Crystal; Space group; System; Method; Remark; Result
La57Al10As33 amorphous alloy; -; -; ML-DFT (r2SCAN); a learned potential made the glass; static dielectric constant 23.2
Ga3IO8; No. 3; -; ML-G0W0 with spin-orbit coupling; -; predicted band gap 3.11 eV
ZrNi2P2; No. 111; -; ML-hybrid DFT (HSE06); -; predicted band gap 0.00 eV
Mg15BeS16; No. 217; (100)-oriented surface, from the bulk band edges; ML-hybrid DFT (HSE06); -; ionization potential 6.71 eV
FeGaO; No. 123; -; ML-r²SCAN+rVV10; -; plasma frequency 5.06 eV
1L PtSe2 in contact with RhTe2; -; -; ML-r²SCAN+rVV10; -; unrelaxed work of separation 0.38 J/m²
AcBrF2; R-3m; (0001) surface; ML-DFT (r2SCAN); -; ionization potential 8.06 eV
Sc3CS2; No. 12; -; ML-hybrid DFT (HSE06); -; predicted band gap 0.00 eV